Machine-learning estimates, not calculations

[estimated HSE06] Hf0.5Zr0.5O2 in hafnia's polar orthorhombic form, with Hf and Zr in alternate (001) planes, Na_i defect paired with a single Li atom replacing Hf at nearest-neighbour distance: fixed-charge binding energy (q = -2) = 1.56 eV
[surrogate HSE06] monoclinic ZrO2 in P21/c, W_Zr substitution paired with a H_i interstitial (remark: shallow levels aren't counted): ε(+3/+2) referenced to the valence band edge = 2.82 eV